A fitted model's guesses for known or invented materials.

## C$_9$H$_6$ReO$_8$ (P$\bar{1}$)
ML-r2SCAN+rVV10 results
effective hole mass for density of states calculations: 12.5 m_e

## Ti$_2$ZnO$_4$F$_2$ (C2)
ML-r2SCAN results
effective hole mass for density of states calculations: 4.6 m_e

## GaCuBaF$_7$ (C2/c)
ML-r2SCAN results
effective hole mass for density of states calculations: 21.1 m_e

## MnZnCa$_3$O$_6$ (P$\bar{3}$m1)
ML-r2SCAN+U results
effective hole mass for density of states calculations: 5.4 m_e

## Si$_{10}$H$_{15}$NaO$_2$S (P$\bar{1}$)
ML-r2SCAN+rVV10 results
effective hole mass for density of states calculations: 5.0 m_e

## Ac$_3$NaGeTe$_3$ (I4$_1$32)
ML-r2SCAN+rVV10 results
effective hole mass for density of states calculations: 2.68 m_e

## C$_{12}$H$_{14}$Br$_2$O$_4$Zn (P$\bar{1}$)
ML-r2SCAN+rVV10 results
effective hole mass for density of states calculations: 8.1 m_e

## Nb2Cu6Te7S (P21/m)
ML-r2SCAN+rVV10 results
effective hole mass for density of states calculations: 0.87 m_e

## Hf$_3$ScF$_{15}$ (R$\bar{3}$c)
ML-r2SCAN results
effective hole mass for density of states calculations: 15.1 m_e

## AgPSe$_2$O (P4$_2$/mnm)
ML-r2SCAN results
effective hole mass for density of states calculations: 2.20 m_e

## ZnNaP (P4/mmm)
ML-r2SCAN+rVV10 results
effective hole mass for density of states calculations: 2.00 m_e

## SnTiO$_4$ (Cmmm)
ML-r2SCAN results
effective hole mass for density of states calculations: 1.62 m_e